Estimates for ideal, clean interfaces

compound & theory & remark & result \\
\hline
P63/mmc Ru(0001) on Pnma Cr3C(010) & ML-r2SCAN+rVV10 & - & separation work 6.35 J/m^2 \\
Hf(0001) on TaC(110) (rock salt structure) & ML-r2SCAN+rVV10 & this method has passed no lab check, and failed one on pairs that react & ideal work of separation (W$_{sep}$) 5.19 J/m^2 \\
Ni(001) on VSi-terminated V$_3$Si(001) & ML-r2SCAN+rVV10 & this method has passed no lab check, and failed one on pairs that react & ideal work of separation (W$_{sep}$) 4.91 J/m^2 \\
P4/mbm YB4(110) on Fm-3m Al(100) & ML-r2SCAN+rVV10 & - & separation work 2.7 J/m^2 \\
NbAs(103) on an Ag$_5$SbS$_4$(010) substrate & ML-r2SCAN+rVV10 & this method failed a lab check: work of separation & separation work 0.94 J/m^2 \\
Cmcm ScSi(001) on P21 HfZrO4(001) [ferroelectric hafnia (100)] & ML-r2SCAN+rVV10 & this method failed a lab check: work of separation & separation work 1.47 J/m^2 \\
NbB(010) on a cubic ZnS(110) substrate & ML-r2SCAN+rVV10 & this method failed a lab check: work of separation & separation work 2.38 J/m^2 \\
Pm-3m TbZn(110) on P-3m1 Ba3MgNb2O9(11-20) & ML-r2SCAN+rVV10 & this method failed a lab check: work of separation & separation work 1.6 J/m^2 \\
Sb(0001) on a cubic C(111) substrate & ML-r2SCAN+rVV10 & this method failed a lab check: work of separation & separation work 2.17 J/m^2 \\
P63/mmc Pr(0001) on Fddd Ag2SO4(001) & ML-r2SCAN+rVV10 & this method failed a lab check: work of separation & separation work 2.48 J/m^2 \\
NbO(100) on a PbSe(110) substrate & ML-r2SCAN+rVV10 & this method failed a lab check: work of separation & separation work 1.73 J/m^2 \\
P63/mmc Er(0001) on P3m1 CuScS2(11-20) & ML-r2SCAN+rVV10 & this method failed a lab check: work of separation & separation work 2.33 J/m^2 \\
La$_2$SiO$_5$(100) on a SrH$_2$(100) substrate & ML-r2SCAN+rVV10 & - & separation work 0.96 J/m^2 \\
Cr$_3$C(010) on a Ti$_3$Al(0001) substrate & ML-r2SCAN+rVV10 & - & separation work 5.36 J/m^2 \\
P63/mcm Nb5N6(10-12) on I-4 Ti3Ge(110) & ML-r2SCAN+rVV10 & - & separation work 4.06 J/m^2 \\
Cd(0001) on TiSi2(111) (C49 structure) & ML-r2SCAN+rVV10 & this method has passed no lab check, and failed one on pairs that react & ideal work of separation (W$_{sep}$) 1.22 J/m^2 \\
Pt$_2$Si$_3$(10$\bar{1}$0) on an AlNbO$_4$(001) substrate & ML-r2SCAN+rVV10 & this method failed a lab check: work of separation & separation work 0.71 J/m^2 \\
Bi(0001) on a Mo$_2$C(010) substrate & ML-r2SCAN+rVV10 & - & separation work 1.65 J/m^2 \\
Nb$_3$Ge(110) on a Ti$_3$Ge(110) substrate & ML-r2SCAN+rVV10 & - & separation work 3.96 J/m^2 \\
SrSb$_2$O$_6$(11$\bar{2}$0) on a TcP$_3$(100) substrate & ML-r2SCAN+rVV10 & - & separation work 1.91 J/m^2 \\
Pnma NiGe(101) on Pm-3m Ba3SnO(111) & ML-r2SCAN+rVV10 & - & separation work 1.97 J/m^2 \\
Cu$_2$SiS$_3$(010) on an InGaAs$_2$(100) [zincblende (110)] substrate & ML-r2SCAN+rVV10 & - & separation work 0.48 J/m^2 \\
c-BN(110) on a GeS(100) substrate & ML-r2SCAN+rVV10 & - & separation work 0.39 J/m^2 \\
Na(110) on ZrSiO4(101) (zircon structure) & ML-r2SCAN+rVV10 & this method failed a lab check: a work of adhesion's change between two substrates & ideal work of separation (W$_{sep}$) 1.04 J/m^2 \\